Surrogate-model predictions

Compound; Functional; Remark; Interfacial work of separation [J m-2]
trigonal Nd₂O₂S(0001) covered by monoclinic Ni₃Sn₄(201̄); surrogate r2SCAN+rVV10; this method failed a lab check: work of separation; 0.87
zinc-blende ZnTe(100) covered by tetragonal AgGaSe₂(101); surrogate r2SCAN+rVV10; -; 0.61
Pnnm CuSe2(001) on P4/mmm TiAl(001); surrogate r2SCAN+rVV10; -; 4.52
tetragonal Nb₅Se₄(110) covered by hexagonal Cr₂AlC(0001); surrogate r2SCAN+rVV10; -; 2.62
tetragonal SrMoO₄(101) covered by tetragonal BaS₃(100); surrogate r2SCAN+rVV10; -; 0.54
orthorhombic Ag₃Sn(001) covered by hexagonal Mg(101̄1); surrogate r2SCAN+rVV10; -; 1.64
cubic Ir(100) covered by orthorhombic NiSi(111); surrogate r2SCAN+rVV10; -; 5.2
Pmna PdP2O6(010) on Pn-3m Cu2O(110); surrogate r2SCAN+rVV10; -; 1.15
cubic NaCl(100) covered by hexagonal Hf(0001); surrogate r2SCAN+rVV10; this method failed a lab check: work of separation; 0.44
orthorhombic RuB₂(110) covered by trigonal Ta₂C(0001); surrogate r2SCAN+rVV10; -; 5.77
rhombohedral PdCoO₂(011̄5) covered by fcc Co(111); surrogate r2SCAN+rVV10; -; 2.38
cubic Mg₂Sn(110) covered by bcc Mo(100); surrogate r2SCAN+rVV10; this method failed a lab check: work of separation; 2.76
Al3Sc(111) on O-ended PtCoO2(0001) (delafossite structure); surrogate r2SCAN+rVV10; this method has passed no lab check, and failed one on pairs that react; 4.34
trigonal CaCd₂As₂(0001) covered by antifluorite Ir₂P(110); surrogate r2SCAN+rVV10; this method failed a lab check: work of separation; 1.65
P42/mnm RuO2(100) on P213 FeSi(110); surrogate r2SCAN+rVV10; this method failed a lab check: work of separation; 3.93
Pm-3m PaIr3(111) on Fm-3m Co2MnGe(110); surrogate r2SCAN+rVV10; -; 4.24
half-Heusler TmNiSb(100) covered by tetragonal HgI₂(001); surrogate r2SCAN+rVV10; -; 1.24
SiO₂(101) [P4₁2₁2] covered by rhombohedral Ca₂PI(0001); surrogate r2SCAN+rVV10; -; 1.26
L12 VIr₃(111) covered by hexagonal Tc(101̄1); surrogate r2SCAN+rVV10; -; 5.54
cubic LuPd(100) covered by orthorhombic PdSi(111); surrogate r2SCAN+rVV10; -; 3.57
rhombohedral MoS₂(0001) covered by B2 ErMg(111); surrogate r2SCAN+rVV10; this method failed a lab check: work of separation; 1.83
hexagonal Pt₂B(0001) covered by WC-type ZrTe(101̄1); surrogate r2SCAN+rVV10; -; 3.27
Im-3m W(100) on I4/mcm W5Si3(100); surrogate r2SCAN+rVV10; -; 3.85
cubic NiAl(110) covered by cubic Pd₃Sn(111); surrogate r2SCAN+rVV10; -; 3.06